Values estimated by a neural network for known or invented materials (not first-principles results).

According to ML-r2SCANh, Mg9Zn14SbN17 [No. 1] has an energy of formation of -0.43 eV/atom. At the ML-HSE06 + SOC level, AlP0.9375Sb0.0625/MgS0.875Se0.125 grown on GaAs(001) (remark: this method failed a lab check) shows an electron barrier from the first layer into the second of 0.57 eV. At the ML-r2SCAN meta-GGA level, Ba2BiScO5 [No. 36] shows a hole mass of 2.82 m_e. According to ML-r2SCAN+rVV10, Pm-3m PrCd(110) on P42/mnm MoO2(101) (remark: this method failed a lab check) has a work of separation of 2.47 J/m². At the ML-r2SCAN meta-GGA level, the Tb5Ru19P12 (10-10) surface [No. 189] shows a surface energy of 1.97 J/m2. At the ML-r2SCAN meta-GGA level, K4O4Br [No. 165] shows a shear modulus of 11.2 GPa. At the ML-r2SCAN meta-GGA level, BaAgSn2S4 [No. 63] shows a plasma frequency of 2.14 eV. According to ML-r2SCAN+rVV10, a two-layer Mn(OH)2 slab (remark: this method failed a lab check) has a work of separation of 0.568 J/m². At the ML-HSE06 + SOC level, Zn0.625Mg0.375Se0.6875Te0.3125/In0.5625Al0.375Ga0.0625As grown on InP0.9375Sb0.0625(110) (remark: this method failed a lab check) shows a hole barrier from the first layer into the second of -0.63 eV. According to ML-r2SCAN+rVV10, amorphous Hf69Si31 oxynitride with 41% N (remark: a learned potential made the glass) has a formation energy of -2.62 eV/atom. According to ML-HSE06 hybrid DFT, the CoMn2O6 (021) surface [No. 12] (from the bulk band edges) has an ionization energy of 8.52 eV. At the ML-r2SCAN meta-GGA level, Ca2La3In10Si9Pt3 [No. 160] shows a plasma frequency of 2.59 eV. According to ML-r2SCAN+rVV10, amorphous Ge85Al11Nb4 oxide (remark: a learned potential made the glass) has a Young's modulus of 47.1 GPa. According to ML-r2SCAN and r2SCAN+rVV10, Gd2SiAt2 [No. 164] has an electronic permittivity of 12.0. According to ML-r2SCAN+rVV10 with HSE06 band edges, F substituting for S (F_{S}) in Rb2AgNbS4 [No. 70] (under the most favorable growth conditions for the defect) (remark: further charges may be stable) has a formation energy with Fermi level in mid gap of 1.74 eV. According to ML-HSE06 hybrid DFT, C2H8CdCl2As4S2 [Pmn21] has an estimated band gap of 3.46 eV. At the ML-r2SCAN+rVV10 level, Cmm2 V2MoO8(010) on Fd-3m Si(100) (remark: this method failed a lab check) shows a work of separation of 2.68 J/m². According to ML-r2SCAN with HSE06 band edges, Ag3In on a CdTe(001) substrate (remark: this method failed a lab check) has an electron barrier of 0.33 eV. At the ML-r2SCAN meta-GGA level, amorphous Y49Si32Al19 oxynitride with 15% N (remark: a learned potential made the glass) shows a static dielectric constant of 12.8. According to an ML model of a dielectric-dependent hybrid + SOC, β-Al0.25In0.25Ga1.5O3/β-Al0.75Ga1.25O3 grown on β-Al0.75Ga1.25O3(−201) (remark: this method failed a lab check) has an electron barrier from the first layer into the second of 0.54 eV. At the ML-r2SCAN+rVV10 level, tetragonal InGaAs2(100) [zincblende (110)]/hexagonal ZnO(0001)B, fit 3 (remark: this method failed a lab check) shows a work of separation of 1.27 J/m². According to ML-r2SCAN meta-GGA, the Lu3Y–amorphous HfO2 interface, with 7 interfacial O atoms per nm² (remark: a learned potential made the glass; this method failed a lab check) has an effective work function of 3.32 eV. At the ML-r2SCAN+rVV10 level, C19H11VO2 [No. 7] shows a mean electron mass of 7.2 m_e. According to ML-r2SCAN meta-GGA, the (01-12) surface of MgGaGe [R-3m] has a work function of 3.90 eV. At the ML-PBEsol + SOC level, TiSb2 [I4/mcm] shows a phonon-limited resistivity at 300 K of 49 μΩ cm. According to ML-r2SCAN meta-GGA, Ba2CuS3 [P4/mmm] has an estimated band gap of 0.00 eV. At the ML-r2SCAN meta-GGA level, amorphous Y0.82B0.11Ti0.07O1.535 (remark: a learned potential made the glass) shows a static dielectric constant of 17.8. According to ML-r2SCAN with HSE06 band edges, a Mg interstitial (Mg_{i}) in Mg3TeO6 [No. 14] (under the most favorable growth conditions for the defect) (remark: further charges may be stable) has a formation energy with Fermi level in mid gap of 3.10 eV. At the ML-r2SCAN meta-GGA level, (In,Nd)O_x-inserted amorphous SiO2/HfO2 (inserted cations: 50% In, 50% Nd) (remark: a learned potential made the glass; this method failed a lab check; the HfO2 is largely crystalline) shows a threshold shift of -0.383 V. According to ML-r2SCAN meta-GGA, BaSr2InCu2Ag [P1] has a bulk modulus of 29.7 GPa. At the ML-r2SCAN+rVV10 level, a neutral Se vacancy in Ge2SeS3 [P-6m2] (Se-rich) shows a defect formation energy of 1.18 eV. According to ML-HSE06 hybrid DFT, the CaAlCrO4 (010) surface [No. 62] (from the bulk band edges) has an ionization energy of 5.73 eV.